ML estimates for possibly hypothetical materials (not simulated directly).

monoclinic NNi2Sr8 in C2/m, no. 12 by ML-r2SCAN+rVV10 -> R at λ = 450 nm 43.3 %
triclinic Ag4Au3Ba2 in P-1, no. 2 by ML-r²SCAN -> R at λ = 450 nm 51.1 %
cubic Co2RhV in Fm-3m, no. 225 by ML-r²SCAN -> R at λ = 450 nm 66.7 %
orthorhombic Ir2Sr2Zn in Immm, no. 71 by ML-r²SCAN -> R at λ = 450 nm 43.4 %